Estimates for ideal, clean interfaces

We ran ML-estimated r2SCAN+rVV10 on cubic Li₃Sb(111) grown on trigonal CaZn₂P₂(0001) and found that its W_sep is 0.95 J m⁻².

When Pm-3m MgAu(100) on Pm-3m NbO(100) is calculated with ML-estimated r2SCAN+rVV10, the W_sep is 2.7 J m⁻².

We ran ML-estimated r2SCAN+rVV10 on P4/mbm Hf3Si2(100) on Im-3m Fe(110) and found that its W_sep is 3.93 J m⁻².

When Pmmn Cu3Ge(001) on Cmcm YSi(010) is calculated with ML-estimated r2SCAN+rVV10, the W_sep is 2.62 J m⁻².